K3Mo2Cl9 [No. 176] by ML-r²SCAN+U+rVV10 → predicted hydrostatic deformation potential of the lowest direct gap (dE/d ln V) 1.01 eV
C26H20Mn2N4O12Nb2 [No. 2] by ML-r²SCAN+rVV10 → predicted hydrostatic deformation potential of the lowest direct gap (dE/d ln V) 1.32 eV
CsF [Fm-3m] by ML-r²SCAN → predicted hydrostatic deformation potential of the lowest direct gap (dE/d ln V) -3.15 eV
C16H20Dy2O20Se2 [No. 2] by ML-r²SCAN+rVV10 (remark: 4f levels left out) → predicted hydrostatic deformation potential of the lowest direct gap (dE/d ln V) 1.15 eV
Ag3SeBr [No. 63] by ML-r²SCAN → predicted hydrostatic deformation potential of the lowest direct gap (dE/d ln V) -0.12 eV
BeAl2Ta2O9 [No. 9] by ML-r²SCAN → predicted hydrostatic deformation potential of the lowest direct gap (dE/d ln V) -1.40 eV
CsCuS [No. 62] by ML-r²SCAN+rVV10 → predicted hydrostatic deformation potential of the lowest direct gap (dE/d ln V) 0.63 eV
Ba2Sr3As5F35 [Cmm2] by ML-r²SCAN → predicted hydrostatic deformation potential of the lowest direct gap (dE/d ln V) -0.31 eV
Bi3IrO6 [R-3] by ML-r²SCAN → predicted hydrostatic deformation potential of the lowest direct gap (dE/d ln V) -0.51 eV
Ba8Sn7GeB16O48 [P-1] by ML-r²SCAN → predicted hydrostatic deformation potential of the lowest direct gap (dE/d ln V) -6.28 eV
Ge2MnO6 [No. 136] by ML-r²SCAN+U → predicted hydrostatic deformation potential of the lowest direct gap (dE/d ln V) -8.23 eV
Al5Fe5P4Se4O32 [No. 11] by ML-r²SCAN+U → predicted hydrostatic deformation potential of the lowest direct gap (dE/d ln V) -0.16 eV